{"formula": "amorphous SiO2/HfO2 with a mixed-oxide dipole layer (50% Po, 50% Gd)", "xc": "ML-DFT (r2SCAN)", "remark": "a learned potential made the glass; this method failed a lab check; the HfO2 is largely crystalline", "threshold voltage shift [V]": -0.76}
{"formula": "Ga3Ag8(20-1)", "sg": "P21/m", "xc": "ML-DFT (r2SCAN)", "E_vac − E_F [eV]": 4.4}
{"formula": "NaTaB2O6", "sg": "Pmn21", "xc": "ML-hybrid DFT (HSE06)", "estimated E_gap [eV]": 5.3}
{"formula": "PbSnO3/Ba0.5Sr0.5ZrO3 interface, strained to Ba0.5Pb0.5Sn0.5Ti0.5O3 (001)", "xc": "an ML model of a dielectric-dependent hybrid + SOC", "remark": "this method failed a lab check", "CBO (second layer − the first layer) [eV]": 1.6}
{"formula": "SrMg2Bi2(0001)/Cs2P3(111) junction", "xc": "ML-r2SCAN+rVV10 with HSE06 band edges", "VBO (film − the substrate) [eV]": 0.8}
{"formula": "largely disordered MgSc gate electrode on amorphous HfO2", "xc": "ML-DFT (r2SCAN)", "remark": "a learned potential made the glass", "rigid work of separation [J m⁻²]": 3.4}
{"formula": "MgSb2O6", "sg": "P21", "case": "absolute temperature 300 K", "xc": "ML-DFT (r2SCAN)", "isotopically pure lattice thermal conductivity [W/mK]": 20}
{"formula": "KTaO3/NaSbO3 on BiGa0.75In0.25O3(001)", "xc": "an ML model of a dielectric-dependent hybrid + SOC", "remark": "this method failed a lab check", "CBO (second layer − the first layer) [eV]": -1.1}